Crystal & Symmetry & Functional & Heat of formation [eV/atom] \\
\hline
Al2O5Zn2 & P-4m2 & ML-r2SCANh & -2.54 \\
CaSr2Be6Al3Sb9 & P63 & ML-DFT (r2SCAN) & -0.38 \\
MgNi3O14P4 & P2_1/c & ML-r2SCAN+U & -2.29 \\
NbRu5V6 & Cmmm & ML-DFT (r2SCAN) & -0.29 \\
PtSnY & F-43m & ML-DFT (r2SCAN) & -1.14 \\
AcC2N4Na & I422 & ML-DFT (r2SCAN) & -0.81 \\
Ag2S4V & P-42m & ML-r2SCAN+rVV10 & -0.44 \\
MgAg3In3 & R-3 & ML-DFT (r2SCAN) & -0.07 \\